Rough figures, taken from calculations and perturbed at random.

For a system consisting of I41/amd ZrSiO4(110) on I-42d SiO2(101), the approximate r2SCAN+rVV10 work of separation per unit area is 1.68 J m-2.
[approximate r2SCAN+rVV10 with HSE06 band edges] The valence band step from the top layer to the bottom layer for the 2D heterostructure CdCl2/SnSe2 (remark: this method failed a lab check: barrier for holes) is 1.95 eV.
Checked the approximate dielectric-dependent hybrid + spin-orbit coupling valence band step from the second layer to the first layer for the β-AlxIn1−xGaO3 (x = 0.75)/β-AlGaO3 heterojunction, strained to β-Ga2O3 (−201) (remark: this method failed a lab check: barrier for holes) and got 0.31 eV.
The approximate DFT-HSE06 result for the binding energy (neutral pair from neutral constituents, positive if bound) of Ca on Y's site next to Ge on Y's site in cubic Y2O3 (Ia-3) is about 4.13 eV.
Note that the approximate DFT-HSE06 triple acceptor level (-2/-3) below E_c for an Ag_Zn-V_Zn pair in zinc blende ZnS (F-43m) (remark: Ag_Zn–v_Zn can rearrange into a lower defect) is 1.5 eV.
Density functional theory with approximate DFT-r2SCAN puts the change in the band offsets of GaP relative to Si for Sn substituting for Si at the interface between GaP and the Si(001) substrate (0.84×10¹⁴ cm⁻²) at about 0.0 eV.
Approximate DFT-HSE06 predicts the impurity segregation energy (interface minus bulk In0.5Ga0.5As) for manganese substituted for gallium or indium at the interface between In0.5Ga0.5As and the InP(001) substrate (1.43×10¹⁴ cm⁻²) to be 0.01 eV.
For a W_In-V_Zn pair in monoclinic indium gallium zinc oxide (P2/m, atomically ordered alloy) (remark: W_In(+3) may not be converged), the approximate DFT-r2SCAN binding energy (W_In••• + V_Zn′ ⇌ (W_In–V_Zn)••, positive if bound) is about 2.3 eV.
We consider a N_As-Te_As pair in ZB gallium monoarsenide, for which the approximate DFT-r2SCAN lowest energy found at a separation of 5.67 Å relative to the nearest-neighbor pair (charge state +1) is 0.0 eV.
The E_mig for 3D diffusion that approximate DFT-HSE06 assigns to Mn migration by the interstitial mechanism in CdTe (F-43m, zinc-blende, charge +2, unpaired electrons: 5) (remark: The lowest form's or the saddle's largest moves, in the smaller cell and then in HSE06, add up to over 0.8 Å, so HSE06's value is less sure) is about 0.61 eV.
Evaluating the binding energy (Ti_Al• + H_i• ⇌ (Ti_Al–H_i)••, positive if bound) for a Ti_Al-H_i pair in sapphire (aluminum(III) oxide) with approximate DFT-r2SCAN gives -0.41 eV.
System: a Hf_Ge-Hf_Ge pair in hexagonal germanium(IV) oxide; functional: approximate DFT-HSE06; donor level (+1/0) above E_v: 0.44 eV.
The approximate DFT-r2SCAN functional places the E_mig for 3D diffusion for V_Ge-mediated Si_Ge diffusion in diamond-cubic germanium (Fd-3m, q=-2, unpaired electrons: 2) (remark: The lowest form has the vacancy as far from the guest as the definition allows, so they may repel, and be kept together only by the definition; At the lowest form or the saddle a carrier is only weakly bound, and spreads over much of the supercell; If the spin changes on the way, to 0 unpaired electrons, the barrier in r2SCAN could be as low as 0.39 eV; If the spin changes on the way, to 0 unpaired electrons, the barrier in HSE06 could be as low as 0.41 eV) at 0.4 eV.
According to approximate DFT-r2SCAN, the impurity segregation energy (interface minus bulk InP) for carbon substituted for arsenic or phosphorus at the interface between In0.5Al0.5As and the InP(001) substrate (0.72×10¹⁴ cm⁻²) equals about -0.28 eV.
In the case of ZrNCl on Mo0.25W0.75Te2 (remark: unreliable, as it has next to no gap; this method failed a lab check: barrier for holes), the valence band step from the top layer to the bottom layer from approximate r2SCAN+rVV10 with HSE06 band edges is about 2.8 eV.
For a system consisting of a Σ9(114) grain boundary in W, second form, with Cl in hole 2 and Cl for its roomy atom, the approximate HSE06 (Ansatz, on a learned potential's structure, mesh ang: 24) average segregation energy per defect is -2.97 eV.
The approximate DFT-HSE06 prediction for the binding energy (E_F = E_v + E_g/2, positive if bound) of a Ge_Ga-Mn_Ga pair in alpha-gallium mononitride is about 0.87 eV.
